Predictions of a model fitted to DFT.

When the interchange of one Ba atom and one Mg atom in BaMgF<sub>4</sub> in I4<sub>1</sub>/a, #88 (charge: 0) is calculated with ML-r2SCAN, the total energy change on exchanging the positions of two nearby atoms is 2.1 eV.

We ran ML-r2SCAN on CoIn deposited on amorphous HfSiO<sub>4</sub>, with 7 O/nm² at the interface (remark: a learned potential made the glass; this method failed a lab check) and found that its eWF is 5.0 eV.